compound & space group & method & remark & result \\
\hline
a-Ge$_{22}$Te$_9$Se$_{69}$ & - & ML-r²SCAN+D3 & a learned potential made the glass & form. energy -0.10 eV/atom \\
Al$_{0.5625}$Ga$_{0.4375}$As$_{0.3125}$P$_{0.6875}$/In$_{0.4375}$Al$_{0.5625}$As$_{0.1875}$P$_{0.8125}$ heterojunction, strained to In$_{0.3125}$Ga$_{0.6875}$As (001) & - & ML-HSE06+SOC & this method failed a lab check & valence band lineup (first layer measured from the second layer) 0.22 eV \\
Eu3LaRh4H12 & Im-3m & ML-r2SCAN & - & incompressibility 102 GPa \\
NdNi2B2C & I4/mmm & ML-r2SCAN & 4f levels left out & predicted band gap 0.00 eV \\